ML-r²SCAN predicts that Sr5Dy8Zn4O21 (I4/m) has an elastic constant (C12) of 87 GPa. ML-r²SCAN gives Hf₄In₃ (P6/mmm, hexagonal) an elastic constant (C12) of 61 GPa. ML-r2SCAN+rVV10 predicts that Sb(TeO₃)I (Pnma, orthorhombic) has an elastic constant (C12) of 16 GPa. ML-r²SCAN gives VPt₂Ag (P4/mmm, tetragonal) an elastic constant (C12) of 84 GPa. ML-r2SCAN+rVV10 predicts that Y4Bi2PTe (P2/m) has an elastic constant (C12) of 35 GPa. ML-r²SCAN predicts that Rh₆LaSn (P-6m2, hexagonal) has an elastic constant (C12) of 148 GPa. ML-r2SCAN+U gives Mg2Mn3O8 (C2/m) an elastic constant (C12) of 71 GPa. ML-r²SCAN gives NaLiN₂H₄S₂O₆ (P-1, triclinic) an elastic constant (C12) of 17 GPa. ML-r2SCAN+U predicts that Dy₂W₂O₇ (I4₁/a, tetragonal) has an elastic constant (C12) of 141 GPa. ML-r2SCAN+rVV10 gives C10H8Br2HgN2O2 (C2/c) an elastic constant (C12) of 9 GPa. ML-r²SCAN gives Y₂Pt₂Cu (Immm, orthorhombic) an elastic constant (C12) of 111 GPa. ML-r²SCAN predicts that Ca₂Sc₃Cu₁₆Sn₁₆ (P-42m, tetragonal) has an elastic constant (C12) of 57 GPa. ML-r2SCAN+rVV10 gives Al4GeSb2Te (I-42m) an elastic constant (C12) of 42 GPa. ML-r²SCAN predicts that Al₂Cr₃FeCo₉ (P-1, triclinic) has an elastic constant (C12) of 108 GPa. ML-r²SCAN predicts that TaAu₄In (F-43m, cubic) has an elastic constant (C12) of 132 GPa. ML-r²SCAN gives Ba₅Ag₂O₈ (I4/mmm, tetragonal) an elastic constant (C12) of 87 GPa. ML-r2SCAN+rVV10 gives O22H42 (P-1) an elastic constant (C12) of 20 GPa. ML-r²SCAN gives Rb₃KO₂ (Pnma, orthorhombic) an elastic constant (C12) of 20 GPa. ML-r²SCAN gives Bi₆GaO₁₂ (R-3, rhombohedral) an elastic constant (C12) of 92 GPa. ML-r²SCAN gives CuGaAl₂ (P2₁/m, monoclinic) an elastic constant (C12) of 68 GPa. ML-r2SCAN+U gives Sr₂GaAuO₆ (C2/m, monoclinic) an elastic constant (C12) of 84 GPa. ML-r²SCAN predicts that La₂Al₃Sn₃ (Pmmm, orthorhombic) has an elastic constant (C12) of 42 GPa. ML-r2SCAN+rVV10 predicts that NiAgIn (Cmcm) has an elastic constant (C12) of 100 GPa. ML-r²SCAN gives Ca₃Mg₇Sn₄ (C2/m, monoclinic) an elastic constant (C12) of 25 GPa. ML-r²SCAN predicts that ScFe₂Co₅P₂Ru (P1, triclinic) has an elastic constant (C12) of 137 GPa. ML-r²SCAN predicts that Ba₄Ge₅Ga₂ (P2/m, monoclinic) has an elastic constant (C12) of 25 GPa. ML-r²SCAN predicts that Ti₂Si (P-62m, hexagonal) has an elastic constant (C12) of 88 GPa. ML-r2SCAN+rVV10 predicts that PbOF (P4/nmm, tetragonal) has an elastic constant (C12) of 61 GPa. ML-r2SCAN+rVV10 gives La₃AsS₆ (Cmc2₁, orthorhombic) an elastic constant (C12) of 32 GPa. ML-r2SCAN+rVV10 gives La₂SbAs (Cmcm, orthorhombic) an elastic constant (C12) of 24 GPa. ML-r²SCAN gives Mg3Mo2O8(TeO3) (P-1) an elastic constant (C12) of 60 GPa. ML-r2SCAN+rVV10 gives O₁₀H₁₀Br₈P₂Sn (P-1, triclinic) an elastic constant (C12) of 10 GPa.